ML-r²SCAN gives the (211) surface of Ba7CaCd4Po4O24 in Fm-3m an IP of 4.89 eV.

ML-r²SCAN gives the (1 0 0) orthorhombic MgZn3Cd3SiSb8 surface in Pna21, No. 33 an IP of 4.59 eV.

ML-r²SCAN predicts that the (3 3 1) cubic lithium iodide surface in Fm-3m, No. 225 has an IP of 6.35 eV.

ML-r²SCAN gives the (0 1 0) orthorhombic BaCu2GeS4 surface in I222, No. 23 an IP of 5.35 eV.

ML-r2SCAN+rVV10 predicts that the (10-10) hexagonal scandium bromide surface in P63/m, No. 176 has an IP of 7.47 eV.

ML-r2SCAN+rVV10 gives the (3 2 1) orthorhombic K3AgTe2 surface in Ibam, No. 72 an IP of 3.47 eV.

ML-r²SCAN gives the (0 1 0) triclinic GeMoO4 surface in P-1, No. 2 an IP of 5.96 eV.

ML-r2SCAN+rVV10 predicts that the (1 1 0) orthorhombic NaSnS3 surface in Cmc21, No. 36 has an IP of 5.52 eV.

ML-r2SCAN+rVV10 predicts that the (0001) trigonal potassium lanthanum tungstate surface in P-3m1, No. 164 has an IP of 6.97 eV.

ML-r2SCAN+U gives the (1 0 0) tetragonal CaHf4Cd5Si2Ge2O22 surface in I-4, No. 82 an IP of 6.67 eV.

ML-r2SCAN+rVV10 predicts that the (1 0 -2) monoclinic Tl2BeCl4 surface in P21/m, No. 11 has an IP of 6.61 eV.

ML-r²SCAN predicts that the (0 1 0) monoclinic PCuO3 surface in P21/c, No. 14 has an IP of 5.60 eV.

ML-r2SCAN+U gives the (1 0 0) monoclinic MgMn2(PO4)2 surface in P21/c, No. 14 an IP of 6.87 eV.

ML-r²SCAN predicts that the (1 1 2) orthorhombic KCuHfS3 surface in Cmcm, No. 63 has an IP of 4.54 eV.

ML-r2SCAN+rVV10 gives the (0 1 1) orthorhombic aluminum arsenate surface in Cmcm, No. 63 an IP of 8.33 eV.

ML-r²SCAN predicts that the (10-12) trigonal Ca2Hg3CdO6 surface in P-3m1, No. 164 has an IP of 5.33 eV.